Estimates from a network trained on simulations (not first-principles results)

With ML-DFT (r2SCAN), we obtain for the (110) face of W3GaVNb6C8 (space group #31) a work function of 3.88 eV.